Neither calculated nor measured, every value below is a machine-learned model's estimate of what the named method would find. Some random noise has been added.

As for a complex of the F interstitial and Al on the Si sublattice at nearest-neighbour separation in Si (Fd-3m), the pair binding energy (neutral charge states, negative if unbound) with estimated HSE06 comes out at 1.75 eV.
For Sb occupying one Ge site as a nearest neighbour of the Pd interstitial in Ge, we find the estimated HSE06 binding energy (drop in energy from two distant neutral defects to one neutral pair) to be 0.37 eV.
Next is Bi(0001) deposited over 3.6e14 atoms/cm² of O on Sc-ended aluminium diboride-type ScB2(0001) (remark: this method has passed no lab check, and failed one on pairs that react), where estimated r2SCAN+rVV10 puts the work of separation at 0.8 J/m².
Result for a single Se atom replacing Ge located at the Ge(111)/Pt2Ge (Fe2P type) boundary (remark: an idealized interface), estimated r2SCAN level, interface segregation energy: -1.3 eV.
